## BiCrCuS₄ (Imma, No. 74)
ML-r²SCAN results
zero point energy: 37.3 meV/atom